Neither calculated nor measured, every value below is a machine-learned model's estimate of what the named method would find. Some random noise has been added.

Here the work of separation after relaxation for the Ru(0001)-on-rock salt-type SrO(001) interface carrying 8.7 atoms/nm² of N (remark: not checked against measurements) is given by ML-predicted r2SCAN as 0.7 J/m2.
For the film-substrate work of separation (including relaxation, with the impurity remaining on the surface where it is more stable) of the Ag(001)/rock salt-type HfC(001) interface after the addition of 4.7e14 P atoms per square centimetre (remark: this method has passed no lab check, and failed one on pairs that react), ML-predicted r2SCAN+rVV10 yields about 1.20 J/m2.
In the case of an interface holding Si impurities at 9.2e14 cm⁻² between Ag(111) and YF3(001) (β-YF3 structure) (remark: this method failed a lab check: a work of adhesion's change between two substrates), the relaxed separation energy per unit area from ML-predicted r2SCAN+rVV10 is 0.33 J/m².
[ML-predicted r2SCAN+rVV10] The work of separation (relaxed, with the impurity staying on whichever surface gives the lower energy) for Fe(110) on O-ended delafossite-type PdCoO2(0001) with 0.50 ML of C between them (remark: this method has passed no lab check, and failed one on pairs that react) is 2.8 J/m2.
In ML-predicted r2SCAN, the work of separation (relaxed separated slabs minus the joined interface, per unit area, with the impurity on its preferred side) associated with the Mo(110)/ZrO2(101) (tetragonal zirconia structure) junction incorporating 5.9 S atoms per square nanometre (remark: not checked against measurements) is 0.3 J/m².
We report the ML-predicted r2SCAN+rVV10 relaxed separation work for Ag(001) in contact with rhombohedral MoB2-type MoB2(10-14) across an interface containing F at a coverage of 0.56 ML (remark: this method has passed no lab check, and failed one on pairs that react) as about 0.9 J/m².
